Cr(110) on BeO(11−20); ML-r²SCAN+rVV10 (remark: this method failed a lab check); adhesion work (no more than twice the surface energy of the metal) 1.1 J/m²